ML-r²SCAN predicts that TiIr2Zn intermetallic in Fm-3m has a reflectivity at the dip wavelength of 46.8 %.
ML-r²SCAN predicts that PrGa2Ta2 intermetallic in I4/mmm has a reflectivity at the dip wavelength of 43.2 %.
ML-r²SCAN predicts that Hf4SiSn3RuRh3Au4 in Pmmn has a reflectivity at the dip wavelength of 46.4 %.
ML-r²SCAN gives BaNiAg intermetallic in P-62m a reflectivity at the dip wavelength of 46.4 %.
ML-r²SCAN predicts that NiSi2P3 in Imm2 has a reflectivity at the dip wavelength of 33.8 %.
ML-r²SCAN predicts that YLaCo in P4/nmm has a reflectivity at the dip wavelength of 49.9 %.
ML-r²SCAN gives CaLaMg2 intermetallic in P4/mmm a reflectivity at the dip wavelength of 51.3 %.
ML-r²SCAN predicts that HoRhSn intermetallic in P-62m has a reflectivity at the dip wavelength of 42.9 %.
ML-r²SCAN predicts that YSc3Ga3Pd5 intermetallic in Pmn2_1 has a reflectivity at the dip wavelength of 42.7 %.
ML-r²SCAN gives Rh4Ag3Cu3Al7Ra in C2/c a reflectivity at the dip wavelength of 44.4 %.
ML-r²SCAN gives Ti2RhPt intermetallic in Cmmm a reflectivity at the dip wavelength of 49.7 %.
ML-r²SCAN gives Mg6CuGa intermetallic in Amm2 a reflectivity at the dip wavelength of 79.9 %.
ML-r²SCAN gives SrY5Ag6 intermetallic in Cmmm a reflectivity at the dip wavelength of 31.1 %.
ML-r²SCAN predicts that Ag2AlGe (silver aluminum germanide) in R-3m has a reflectivity at the dip wavelength of 68.4 %.
ML-r²SCAN predicts that Nb9AsP2Se9 in P6_3/m has a reflectivity at the dip wavelength of 35.6 %.
ML-r²SCAN predicts that Sr2Pd6ZnSi (strontium palladium zinc silicide) in C2/m has a reflectivity at the dip wavelength of 49.1 %.
ML-r²SCAN predicts that CaPdPtGe2 (calcium palladium platinum germanide) in P4/nmm has a reflectivity at the dip wavelength of 39.1 %.
ML-r²SCAN+rVV10 gives LaY3Ag4Bi8 in P4/nmm a reflectivity at the dip wavelength of 49.7 %.
ML-r²SCAN gives Tm5NiCa3 in P63/mcm a reflectivity at the dip wavelength of 48.7 %.
ML-r²SCAN+rVV10 predicts that In6Sn2Bi intermetallic in C2/c has a reflectivity at the dip wavelength of 76.1 %.
ML-r²SCAN predicts that Ba3Al2Si3 (barium aluminum silicide) in Cmcm has a reflectivity at the dip wavelength of 41.4 %.
ML-r²SCAN gives Sc5Hf6Al intermetallic in Pmn2_1 a reflectivity at the dip wavelength of 49.5 %.
ML-r²SCAN+rVV10 gives HfFe3As4 (hafnium iron arsenide) in P-3m1 a reflectivity at the dip wavelength of 42.8 %.
ML-r²SCAN gives PdMnFeGe (palladium manganese iron germanide) in Cm a reflectivity at the dip wavelength of 46.9 %.
ML-r²SCAN gives TiTaRu2 intermetallic in P4/mmm a reflectivity at the dip wavelength of 49.3 %.
ML-r²SCAN predicts that Ti2HfSi7C in P4/mmm has a reflectivity at the dip wavelength of 49.7 %.
ML-r²SCAN gives SrLaMg2 intermetallic in P4/mmm a reflectivity at the dip wavelength of 50.2 %.
ML-r²SCAN gives Ta6NiSi2 (tantalum nickel silicide) in P-62m a reflectivity at the dip wavelength of 47.8 %.
ML-r²SCAN gives SrAcRh in Pnma a reflectivity at the dip wavelength of 43.6 %.
ML-r²SCAN gives Ta3Ni5 intermetallic in Cmmm a reflectivity at the dip wavelength of 50.2 %.
ML-r²SCAN+rVV10 gives Sr4In4Ge4SeO in Amm2 a reflectivity at the dip wavelength of 43.4 %.
ML-r²SCAN predicts that Sc5BaP6 (scandium barium phosphide) in C2/m has a reflectivity at the dip wavelength of 33.7 %.